Approximate values: calculated results with some random noise added.

The value we adopt for the approximate DFT-r2SCAN barrier to migration along the (0 0 1) plane of Ru_i migration in hexagonal beryllium oxide (BeO) (P63mc, wurtzite, charge state +1, unpaired electrons: 1) is 1.39 eV.
We report the approximate DFT-HSE06 migration barrier at least along [0 0 1] for As_i migration in trigonal GeO2 (P3121, α-quartz, charge state -1) as about 1.63 eV.
The electron barrier from In0.625Ga0.375P into In0.375Al0.625As0.6875P0.3125 that approximate HSE06 + SOC assigns to the In0.625Ga0.375P/In0.375Al0.625As0.6875P0.3125 interface on a (001) InP substrate is about 0.29 eV.
For the Al0.5625Ga0.4375As/Al0.9375Ga0.0625As0.6875P0.3125 interface on a (001) Al0.75Ga0.25As substrate, the approximate HSE06 + SOC electron barrier from Al0.5625Ga0.4375As into Al0.9375Ga0.0625As0.6875P0.3125 is about -0.37 eV.
For reference, the approximate DFT-HSE06 Ec − ε(+/0) for the complex formed by gallium on the silicon site and the copper interstitial (Ga_Si–Cu_i) in alpha-quartz O2Si is 4.86 eV.
For the complex formed by carbon on the oxygen site and lanthanum on the hafnium site (C_O–La_Hf) in monoclinic hafnium zirconium oxide (HfZrO4) (Pc, ordered mixed crystal), the metastable Ec − ε(-/2-) expected from approximate DFT-HSE06 is 1.71 eV.
Note on Co_i migration in orthorhombic N2OSi2 (Cmc21, orthorhombic, charge state 0, unpaired electrons: 1): upper bound to the energy barrier for 2D migration in the (1 0 0) plane with approximate DFT-r2SCAN is 2.3 eV.
In this work, the energy per unit area to separate the interface into unrelaxed slabs for monolayer WSSe (S side down) on In(101) at the approximate r2SCAN+rVV10 level is 1.0 J/m².
In the case of the complex formed by magnesium on the indium site and magnesium on the indium site (Mg_In–Mg_In) in cubic In2O3, the metastable Ec − ε(0/-) from approximate DFT-HSE06 is 0.79 eV.
Within the approximate r2SCAN (VASP, relaxed, force limit: 0.01, k points: 4, spin orbit: False) approximation, the electron Schottky barrier shift ΔφBn for Sb substituting for Ge in plane 3 at the interface of amorphous Ti0.33(Si,Ge)0.67 on Si0.5Ge0.5 (site 4, with 1 Ti, 1 Ge and 3 Si neighbors, sample 4) takes the value about -0.33 eV.
For the electron Schottky barrier shift ΔφBn for the C impurity occupying Si site 3 in the amorphous Ni0.50Si0.50 contact film on Si (sample 3, neighbouring atoms: 3 Ni and 2 Si), the approximate r2SCAN (VASP, relaxed) value is 0.03 eV.
Property: pairing energy for (Ta_Hf-V_Zr)′′′′′′′ from Ta_Hf′′′ + V_Zr′′′′ (energy cost of separating the pair); system: the complex formed by tantalum on the hafnium site and a vacancy on the zirconium sublattice (Ta_Hf–V_Zr) in monoclinic hafnium zirconium oxide (HfZrO4) (Pc, ordered mixed crystal) (remark: some electrons of Ta_Hf–v_Zr(-7) may be the host's own; Ta_Hf–v_Zr(-7) may not be converged; Ta_Hf–v_Zr can rearrange into a lower defect; some electrons of Ta_Hf(-3) may be the host's own; v_Zr can rearrange into a lower defect); approximate DFT-HSE06 value: -0.8 eV.
Based on approximate DFT-r2SCAN, the impurity energy at the interface relative to the Si interior for interstitial sodium at the interface of Si0.5Ge0.5 grown on (111)-oriented silicon (at a coverage of 0.65 × 10¹⁴ atoms cm⁻²) (remark: the alloy is an ordered stand-in) is estimated at about -0.17 eV.
The value we adopt for the approximate DFT-r2SCAN upper-bound estimate of the three-dimensional migration energy barrier of S_i migration in trigonal lanthanum oxide (La2O3) (P-3m1, hexagonal, charge state +2) is about 1.50 eV.
Property: pairing energy for (O_P-S_P)^{×} from O_P′ + S_P^{•} (energy cost of separating the pair); system: the complex formed by oxygen on the phosphorus site and sulfur on the phosphorus site (O_P–S_P) in zinc-blende GaP (remark: the host may rearrange around O_P–S_P(0)); approximate DFT-HSE06 value: 1.26 eV.
